These calculated values have been blurred a little, so none is exact.

With the approximate r2SCAN meta-GGA functional, the three-dimensional diffusion barrier (upper limit) for interstitial Fe diffusion in ZrSiO$_{4}$ (zirconium orthosilicate) (I4$_{1}$/amd, zircon-type, charge state +3, unpaired electrons: 5) works out to about 2.00 eV.
This section concerns the In$_{0.25}$Al$_{0.75}$P–In$_{0.5}$Ga$_{0.5}$P heterointerface, (001) orientation, at the in-plane lattice constant of GaAs, whose conduction band offset E$_{c}$(In$_{0.5}$Ga$_{0.5}$P) − E$_{c}$(In$_{0.25}$Al$_{0.75}$P) in approximate HSE06 + SOC is 0.07 eV.
For O on N's site next to a vacancy of N in beta-Si3N4 (P63/m), the approximate r2SCAN meta-GGA transition level ε(0/2+) measured from the VBM is 1.84 eV.
As for In-site Zn paired with H at an interstitial site in cubic indium(III) phosphide (F$\bar{4}$3m), the E$_{bind}$ for neutral pair from neutral constituents (energy released on pairing) with approximate HSE06 hybrid DFT comes out at 2.50 eV.
The E$_{bind}$ for neutral pair from neutral constituents (energy released on pairing) obtained with approximate HSE06 hybrid DFT for Sn on Ga's site next to a vacancy of Ga in beta-Ga2O3 (C2/m) (remark: Sn_Ga–v_Ga can rearrange into a lower defect; v_Ga can rearrange into a lower defect) is about 3.48 eV.
Density functional theory with approximate r2SCAN+rVV10 puts the unrelaxed interfacial cleavage energy for monolayer BiOBr on Pt(111) at about 0.54 J m-2.
For diffusion of the Ca$_{\mathrm{Al}}$-V$_{\mathrm{Al}}$ complex in AlN (aluminum nitride) (P6$_{3}$mc, wurtzite, charge state -4) (remark: The guest and the vacancy have formal charges of one sign, so they may repel, and be kept together only by the definition), the approximate HSE06 hybrid DFT peak energy of the highest guest-atom jump is about 0.5 eV.
This section concerns Pt3Sr on amorphous Al2O3 (remark: a learned potential made the glass), whose work of separation with slabs frozen at the interface geometry in approximate r2SCAN meta-GGA is 1.75 J m-2.
System: Al-site Zn paired with Cu at an interstitial site in α-aluminium oxide (R$\bar{3}$c) (remark: Zn_Al–Cu_i can rearrange into a lower defect); functional: approximate HSE06 hybrid DFT; metastable transition level ε(1-/0) measured down from the CBM: 0.05 eV.
Q: What is the approximate HSE06 hybrid DFT E$_{bind}$ for C$_{\mathrm{S}}$[0] + V$_{\mathrm{S}}$[0] → (C$_{\mathrm{S}}$–V$_{\mathrm{S}}$)[0] (energy released on pairing) for S-site C paired with the S vacancy in molybdenite (molybdenum(IV) sulfide) (P6$_{3}$/mmc)? A: about 1.5 eV.
Approximate PBE0 puts the transition level ε(2+/3+) measured from the VBM for In-site Ga paired with In-site Mo in bixbyite indium sesquioxide at about 1.8 eV.
For Ibam Ba2ZnBi2(010) on Ia-3 In2O3(100), the approximate r2SCAN+rVV10 with HSE06 band edges conduction band offset E$_{c}$(Ba$_{2}$ZnBi$_{2}$) − E$_{c}$(In$_{2}$O$_{3}$) is 0.94 eV.
Approximate r2SCAN meta-GGA predicts the shift of the VBO and CBO (In$_{0.25}$Ga$_{0.75}$N − GaN) for the Al-for-Ga or Al-for-In substitution at the heterointerface of In$_{0.25}$Ga$_{0.75}$N on (0001)-oriented GaN (0.71×10¹⁴ per cm²) to be about 0.01 eV.
Method: approximate r2SCAN+rVV10 with HSE06 band edges; property: barrier height Φ$_{Bn}$; structure: CuAu(101) on top of MgGa$_{2}$O$_{4}$(001); value: about 2.20 eV.
The approximate HSE06 hybrid DFT prediction for the E$_{bind}$ for neutral pair from neutral constituents (energy released on pairing) of Hf-site Si paired with H at an interstitial site in HfZrO$_{4}$ (HZO) (Pc, an ordered alloy) is 0.95 eV.
For B migration by the interstitial mechanism in InP (F-43m, zinc-blende, charge +3) (remark: The lowest form's or the saddle's largest moves, in the smaller cell and then in HSE06, add up to over 0.8 Å, so HSE06's value is less sure), the migration barrier for 3D diffusion expected from approximate HSE06 hybrid DFT is 1.6 eV.
Within approximate r2SCAN meta-GGA, the GB segregation free energy for Ti in Al at 600 K comes to about -0.6 eV.
